Machine-learning estimates, not calculations

When P substituting for Mg as a nearest neighbour of the Fe interstitial in MgO (space group Fm-3m) is calculated with ML-HSE06, the binding energy in the neutral charge state is 2.06 eV.

We ran surrogate HSE06 on Li on the Si site next to an O_N substitution in β-Si3N4 and found that its binding energy (positive if they attract) (between neutral defects) is 5.42 eV.

When W at a site normally held by Sn adjacent to Ag at a site normally held by Sn in rutile SnO2 is calculated with ML-HSE06, the binding energy at E_F = mid-gap is 2.38 eV.

When In on Hf's site next to interstitial Fe in monoclinic HfO2 is calculated with estimated HSE06, the fixed-charge binding energy (q = +3) is 1.42 eV.

When Se on the As sublattice and substitutional Ti on the Ga site on neighbouring sites in zinc-blende GaAs (space group F-43m) is calculated with estimated HSE06, the binding energy (positive if they attract) (Se_As(+1) + Ti_Ga(0) → Se_As–Ti_Ga(+1)) is 0.16 eV.

We ran ML-predicted HSE06 on interstitial Cr next to interstitial vanadium (V, which isn't a vacancy) in zinc-blende GaSb (space group F-43m) and found that its binding energy (positive if they attract) (between neutral defects) is 0.67 eV.

When hafnium replacing a cadmium atom paired with oxygen substituting for tellurium in zinc-blende CdTe is calculated with ML-estimated HSE06, the binding energy (positive if they attract) (Hf_Cd(+2) + O_Te(0) → Hf_Cd–O_Te(+2)) is 0.17 eV.

When a nearest-neighbor pair of Li on the Al site and substitutional C on the Al sublattice in α-Al2O3 is calculated with ML-estimated HSE06, the charge-conserving binding energy for C_Al(-3) + Li_Al(-2) → C_Al–Li_Al(-5) is -1.63 eV.